Estimates, from a fitted model

Columns: ML-estimated band gap [eV]; ML-estimated bulk modulus [GPa]; ML-estimated linear expansion coefficient [×10⁻⁶ K⁻¹]; ML-estimated formation enthalpy [eV/atom]
Ge0.25Si0.75Se2O6: 5.40, 37.5, 16, -1.50
tetragonal LiBiSTe (P4/nmm): 0.30, 35.5, 21, -0.66
hexagonal Tb3AgGeS7 (P63): 2.50, 71, 11, -1.62
Cd0.92Al0.08S: 2.54, 61, 4.6, -0.81
DyAgZn0.8Al0.2As2: 0.68, 70, 13, -0.75
Pd0.67Se1.98Te0.02: 0.84, 39.3, 14, -0.21
Ba21Cd4Bi18: 0.27, 30.8, 17, -0.98
monoclinic Rb2BiP2O7 (C2/c): 3.72, 40.4, 20, -2.30
Sm2ZrS5: 1.65, 86, 13, -2.16
V0.2Co0.8S4: 1.29, 24.6, 16, -0.36
B0.9979Zr0.0021N: 6.01, 350, 2.0, -1.35
LiVPdO4: 1.62, 76, 14, -1.94
Ba2CdSb1.8P0.2: 0.71, 34.7, 15, -0.95
Ca2HfMnO6: 2.24, 170, 10, -3.14
Cd3MoAs2O10: 3.42, 68, 9, -1.59
BiSeSi: 0.77, 29.6, 13, -0.27